Output of a DFT surrogate for known or invented materials (not simulated directly):

When the SrSnO₃/SrHf₀.₅Sn₀.₅O₃ heterojunction grown on BaSn₀.₅Ge₀.₅O₃(001) is calculated with an ML model of a dielectric-dependent hybrid + SOC (remark: this method failed a lab check), the hole barrier from SrSnO₃ into SrHf₀.₅Sn₀.₅O₃ is 0.00 eV.
When C_As in ZnAs (Pbca) (under the most favorable growth conditions for the defect) is calculated with ML-r²SCAN with HSE06 band edges (remark: further charges may be stable), the formation energy for EF in the middle of the band gap is 2.57 eV.
When Sr₃GaO (P4/mmm) is calculated with ML-DFT-r2SCAN, the shear modulus μ is 27.3 GPa.
When PbSi3 on amorphous ZrO2 is calculated with ML-DFT-r2SCAN (remark: a learned potential made the glass), the rigid work of separation is 1.04 J/m².
We ran ML-r²SCAN+rVV10 with HSE06 band edges on R-3m PdCoO₂(0001) on a Cmc2₁ Al₄CO₄(010) substrate (remark: this method failed a lab check) and found that its ΦBn is 2.43 eV.
When Sc₃Zr₂Al₃ (100) (Immm) is calculated with an ML model of the study of adsorption in HSE06+D4 (starting from r²SCAN's structures), the hydrogen adsorption energy E_ads at the HSE06-D4 level is -1.36 eV.
When P6₃mc GaN(11-20) on top of P4/nmm LaCuOS(102) is calculated with ML-r²SCAN+rVV10 (remark: this method failed a lab check), the ideal work of separation (W_sep) is 1.32 J/m².
We ran ML-r²SCAN+rVV10 on Im-3m Li(110) on top of P-62m TaN(11-20) (remark: this method failed a lab check) and found that its ideal work of separation (W_sep) is 2.68 J/m².
When F-43m NbFeSb(110) on P-43m Cu3NbS4(110) is calculated with ML-r²SCAN+rVV10 with HSE06 band edges, the hole barrier from NbFeSb into Cu₃NbS₄ is 1.00 eV.
We ran ML-DFT-r2SCAN on CoTh₂VS₅ (Cmc2₁) and found that its Drude plasma energy ħΩ_p is 0.74 eV.
When Ca₇Ni₄Ge₁₃ (110) (P4/m) is calculated with ML-RPBE, the adsorption energy of atomic hydrogen at the GGA-RPBE level is -0.23 eV.
We ran an ML model of a dielectric-dependent hybrid + SOC on the Y₀.₅Bi₀.₅Ga₀.₂₅Lu₀.₇₅O₃/AgTa₀.₂₅Nb₀.₇₅O₃ heterojunction grown on NaSbO₃(001) (remark: this method failed a lab check) and found that its electron barrier from Y₀.₅Bi₀.₅Ga₀.₂₅Lu₀.₇₅O₃ into AgTa₀.₂₅Nb₀.₇₅O₃ is -2.14 eV.
When HfAl₃Pb₂O₉ (P1) is calculated with ML-DFT-r2SCAN, the Tr(κL)/3 of the isotopically pure material at 300 K (BTE, r2SCAN functional) is 2.99 W m-1 K-1.
We ran ML-HSE06 + SOC on the InAlP (In fraction 0.9375)/AlGaAs (Al fraction 0.8125) heterojunction grown on AlP₀.₅₆₂₅Sb₀.₄₃₇₅(001) (remark: this method failed a lab check) and found that its electron barrier from In₀.₉₃₇₅Al₀.₀₆₂₅P into Al₀.₈₁₂₅Ga₀.₁₈₇₅As is 0.31 eV.
When amorphous Te79Hf13W8 oxide is calculated with ML-r²SCAN+rVV10 (remark: a learned potential made the glass), the ΔEf is -1.54 eV atom⁻¹.
When ScCo₆Ge₄ (0001) (R-3m) is calculated with ML-DFT-r2SCAN, the WF is 4.77 eV.
When the InAlAs (In fraction 0.9375)/Al₀.₅Ga₀.₅As₀.₂₅Sb₀.₇₅ heterojunction grown on GaSb(001) is calculated with ML-HSE06 + SOC (remark: this method failed a lab check), the hole barrier from In₀.₉₃₇₅Al₀.₀₆₂₅As into Al₀.₅Ga₀.₅As₀.₂₅Sb₀.₇₅ is -0.33 eV.
When the AlAsP (P fraction 0.5625)/InGaAs (In fraction 0.5625) heterojunction grown on GaAs(001) is calculated with ML-HSE06 + SOC (remark: this method failed a lab check), the hole barrier from AlAs₀.₄₃₇₅P₀.₅₆₂₅ into In₀.₅₆₂₅Ga₀.₄₃₇₅As is -0.95 eV.
We ran ML-r²SCAN with HSE06 band edges on a ZrRuSi contact on GaN(000-1) (remark: this method failed a lab check) and found that its ΦBn is 1.07 eV.
When Li₁₀Mg₅Pd₃Pt₂ (Pm) is calculated with ML-DFT-r2SCAN, the bulk elastic modulus is 51.3 GPa.
When Re₃Ge₂Se₃S₆ (Pca2₁) is calculated with ML-r²SCAN+rVV10, the Tr(κL)/3 of the isotopically pure material at 300 K (BTE, r2SCAN functional) is 15.5 W m-1 K-1.
We ran ML-r²SCANh on La₃Al₂In₂N₇ (Imm2) (remark: without LO-TO splitting) and found that its highest phonon wavenumber at q = 0 (without LO–TO splitting) is 752 cm-1.
When Cu₁₅AuB₁₆S₃₂ (110) (P-4) (from the bulk band edges) is calculated with ML-r²SCAN+rVV10, the ionisation energy is 5.31 eV.
We ran ML-DFT-HSE06 on Mn₄SiSn₃Te₁₂ (C222) and found that its predicted electronic band gap is 0.18 eV.
We ran ML-DD-RSH-CAM on V_O in Sb₂SeO₂ (R3m) (remark: further charges may be stable) and found that its (+/0) CTL above the VBM is 1.00 eV.
We ran ML-r²SCAN+rVV10 on Rh(001) on IrSi(011) (MnP structure) (remark: this method failed a lab check) and found that its separation work is 4.45 J/m².
When P3₂21 SiO₂(10-10) on a Fm-3m Li₂Se(111) substrate is calculated with ML-r²SCAN+rVV10 with HSE06 band edges, the hole barrier from SiO₂ into Li₂Se is -3.16 eV.
When amorphous Mn53P47 oxynitride with 10% N is calculated with ML-DFT-r2SCAN (remark: a learned potential made the glass), the static dielectric constant ε0 is 9.7.
When non-crystalline NiZrSi (atomic ratio Ni:Zr:Si = 40:17:43) is calculated with ML-DFT-r2SCAN (remark: a learned potential made the glass), the ΔEf is -0.55 eV atom⁻¹.
We ran ML-DFT-r2SCAN on non-crystalline Si–Hf–Y–O (16.8 at.% Si, 11.3 at.% Hf, 6.2 at.% Y and 65.6 at.% O) (remark: a learned potential made the glass) and found that its static dielectric constant ε0 is 10.0.
We ran ML-DFT-r2SCAN on AlCu₃Hg₃F₂₄ (P2₁) and found that its E_f is -1.62 eV atom⁻¹.
When GaCo₂₀Bi₅As₂ (Amm2) is calculated with ML-DFT-r2SCAN, the shear modulus μ is 34.0 GPa.